Neural-network predictions for real and hypothetical materials (not simulated directly)

- Fe₆Mn₅Au (space group Immm, orthorhombic): ML-r2SCAN spin polarization of the current 58 %